{"formula": "ordered Hg0.5Zn0.5S", "sg": "#8", "xc": "ML-r²SCANh", "electronic permittivity": 6.44}